Machine-learning estimates, not calculations

crystal, method, remark, work of separation [J/m²]
P-43m Cu3NbSe4(110) on Fm-3m BaSe(100), surrogate r²SCAN+rVV10, -, 0.65
film of hexagonal AlB₂(10-11) on hexagonal AuSn(0001), surrogate r²SCAN+rVV10, -, 1.84
film of cubic LiI(110) on CaFe2O4-type SrIn₂O₄(100), surrogate r²SCAN+rVV10, -, 1.21
film of fluorite-type NiSi₂(111) on β-WP₂(021), surrogate r²SCAN+rVV10, -, 1.53
Cmcm V2B3(010) on P6/mmm YGa2(0001), surrogate r²SCAN+rVV10, -, 3.28
Pm-3m PrMg(110) on Fd-3m La2Hf2O7(110), surrogate r²SCAN+rVV10, this method failed a lab check: work of separation, 0.89
I4/mcm Cr5B3(112) on Im-3m K(111), surrogate r²SCAN+rVV10, -, 1.51
Pm-3m LuMg(100) on I-42d AgInSe2(101), surrogate r²SCAN+rVV10, this method failed a lab check: work of separation, 3.22